These calculated values have been blurred a little, so none is exact

{"compound": "baddeleyite-type HfO2", "system": "titanium replacing a hafnium atom paired with an oxygen interstitial", "method": "approximate HSE06", "binding energy (positive if they attract) (Ti_Hf(0) + O_i(+2) → Ti_Hf–O_i(+2)) [eV]": 0.4}
{"compound": "cuprite Cu2O", "system": "V_Cu defect with Zn substituting for Cu as its nearest neighbour", "method": "approximate HSE06", "binding energy evaluated at mid-gap [eV]": 1.64}
{"compound": "cubic diamond (C)", "system": "O replacing a C atom paired with substitutional S on the C sublattice", "method": "approximate HSE06", "remark": "O_C–S_C(-2) has rearranged away from the named sites", "complex binding energy for total charge -2 [eV]": 6.3}
{"compound": "3C-GaP", "system": "one Zn atom in place of a host Ga atom with the V_P defect as its nearest neighbour", "method": "approximate HSE06", "remark": "v_P can rearrange into a lower defect", "binding energy (positive if they attract) (Zn_Ga(-1) + v_P(+1) → Zn_Ga–v_P(0)) [eV]": 0.72}
{"compound": "α-Al2O3", "system": "substitutional Mg on the Al site and Hf substituting for Al on neighbouring sites", "method": "approximate HSE06", "energy gain upon Hf_Al(-1) + Mg_Al(-1) → Hf_Al–Mg_Al(-2) [eV]": -0.34}
{"compound": "diamond cubic Si", "space_group": "Fd-3m", "system": "In on Si's site next to Te on Si's site", "method": "approximate HSE06", "binding energy for all-neutral constituents [eV]": 1.92}
{"compound": "2H-MoS2", "space_group": "P63/mmc", "system": "complex of substitutional N on the S site and the Nb_Mo substitutional defect at nearest-neighbour separation", "method": "approximate HSE06", "binding energy of the neutral pair [eV]": 0.75}
{"compound": "zinc-blende GaAs", "system": "Be on Ga's site next to Sn on Ga's site", "method": "approximate HSE06", "complex binding energy, Be_Ga(-1) + Sn_Ga(+1) → Be_Ga–Sn_Ga(0) [eV]": 0.32}
{"compound": "wurtzite GaN", "system": "As_N substitution paired with a Mn_Ga substitution", "method": "approximate HSE06", "binding energy evaluated at mid-gap [eV]": 0.51}
{"compound": "h-BN", "system": "nearest-neighbor pair of a C_B substitution and a C atom occupying a B site", "method": "approximate HSE06", "charge-conserving binding energy for C_B(0) + C_B(+1) → C_B–C_B(+1) [eV]": 0.57}
{"compound": "hafnon, HfSiO4", "system": "Al replacing a Si atom next to a Si_Hf substitution", "method": "approximate HSE06", "remark": "Al_Si–Si_Hf can rearrange into a lower defect", "charge-conserving binding energy for Al_Si(-1) + Si_Hf(-1) → Al_Si–Si_Hf(-2) [eV]": 0.47}
{"compound": "wurtzite AlN", "system": "substitutional Y on the Al site adjacent to a single C atom replacing N", "method": "approximate HSE06", "binding energy (positive if they attract) (Fermi level at the conduction band's bottom) [eV]": -0.04}